Machine-learning estimates, not calculations

1. film of cubic ZrRu(100) on cubic ZrC(100): ML-r2SCAN+rVV10 ideal work of separation 4.7 J/m^2
2. film of Chevrel-phase Mo$_3$Te$_4$(01$\bar{1}$2) on orthorhombic antiperovskite Sr$_3$SiO(100): ML-r2SCAN+rVV10 (remark: this method failed a lab check: work of separation) ideal work of separation 1.2 J/m^2
3. film of cubic Ge(110) on rhombohedral InSe(0001): ML-r2SCAN+rVV10 ideal work of separation 0.3 J/m^2
4. Pm-3n W(110) on P4/nmm LiOH(001): ML-r2SCAN+rVV10 (remark: this method failed a lab check: work of separation) ideal work of separation 0.7 J/m^2
5. film of orthorhombic Pd$_3$S(111) on cubic MgAu(110): ML-r2SCAN+rVV10 ideal work of separation 2.7 J/m^2
6. Ti-terminated Ti$_5$Si$_3$(10$\bar{1}$1) (Mn5Si3 type) covered by La(111): ML-r2SCAN+rVV10 (remark: this method has passed no lab check, and failed one on pairs that react) ideal work of separation 2.6 J/m^2
7. film of tetragonal BaWO$_4$(001) on hexagonal MoSe$_2$(0001): ML-r2SCAN+rVV10 ideal work of separation 0.3 J/m^2
8. film of tetragonal RbN$_3$(001) on tetragonal CdZnTe$_2$(112) [zincblende (110)]: ML-r2SCAN+rVV10 ideal work of separation 0.5 J/m^2
9. film of rhombohedral SbI$_3$(01$\bar{1}$2) on tetragonal Si$_3$Ge(110) [diamond structure (100)]: ML-r2SCAN+rVV10 ideal work of separation 1.5 J/m^2
10. Pm-3m FeCo(110) on Pnnm Pd2B(101): ML-r2SCAN+rVV10 ideal work of separation 3.8 J/m^2
11. Pm-3n V3Ge(110) on R-3m Y2C(0001): ML-r2SCAN+rVV10 ideal work of separation 2.6 J/m^2
12. P63/mmc Ti2GaC(0001) on Pm-3m ThTe(111): ML-r2SCAN+rVV10 ideal work of separation 2.7 J/m^2
13. film of orthorhombic Ca$_2$Ge(001) on tetragonal TeO$_2$(100): ML-r2SCAN+rVV10 ideal work of separation 2.6 J/m^2
14. film of fcc Au(100) on tetragonal NbPd$_3$(112): ML-r2SCAN+rVV10 ideal work of separation 3.2 J/m^2
15. film of A15 Nb$_3$Te(100) on orthorhombic Ca$_2$Si(001): ML-r2SCAN+rVV10 (remark: this method failed a lab check: work of separation) ideal work of separation 1.8 J/m^2
16. film of cubic AuZn(111) on orthorhombic BaTiO$_3$(010): ML-r2SCAN+rVV10 (remark: this method failed a lab check: work of separation) ideal work of separation 1 J/m^2